A fitted model's guesses for materials that may not exist:

We ran ML-r2SCAN+rVV10 on a film of Cu₂MgSiS₄(010) (Pmn2₁) on Zr₅Ge₃(0001) (P6₃/mcm) (remark: this method failed a lab check) and found that its work of interfacial separation is 2.2 J m⁻².
When a film of chromium monoboride (010) (Cmcm) on SrZn₂As₂(0001) (P3̄m1) is calculated with ML-r2SCAN+rVV10 (remark: this method failed a lab check), the work of interfacial separation is 2.5 J m⁻².
When a film of nickel disilicide (111) (Fm3̄m) on LuRh₂(111) (Fd3̄m) is calculated with ML-r2SCAN+rVV10 (remark: this method failed a lab check), the work of interfacial separation is 3.9 J m⁻².
When a film of tellurium dioxide (110) (P4₁2₁2) on Ba₂OTe(001) (P4/nmm) is calculated with ML-r2SCAN+rVV10 (remark: this method failed a lab check), the work of interfacial separation is 0.6 J m⁻².
We ran ML-r2SCAN+rVV10 on a film of Ru₂B₃(101̄2) (P6₃/mmc) on molybdenum trioxide (100) (Pnma) (remark: this method failed a lab check) and found that its work of interfacial separation is 1.6 J m⁻².
When a film of neodymium oxysulfide (0001) (P3̄m1) on GST124(0001) (R3̄m) is calculated with ML-r2SCAN+rVV10 (remark: this method failed a lab check), the work of interfacial separation is 0.3 J m⁻².
When a film of calcium sulfide (100) (Fm3̄m) on zinc oxide (101̄0) (P6₃mc) is calculated with ML-r2SCAN+rVV10 (remark: this method failed a lab check), the work of interfacial separation is 1.0 J m⁻².
When R-3m RbSmSe2(10-14) on Fd-3m Si(111) is calculated with ML-r2SCAN+rVV10 (remark: this method failed a lab check), the work of interfacial separation is 1.1 J m⁻².